Compound	Symmetry	Theory	Estimated E_gap [eV]
Pb3PtS	Pm-3m	ML-r²SCAN	0.00
Au4Fe20Ge2Hf3Si4	Pmm2	ML-r²SCAN	0.00
Ge6Pd6Y	Immm	ML-r²SCAN	0.00
Al3At4CoLa8Se20	P2_1/c	ML-r²SCAN+rVV10	0.72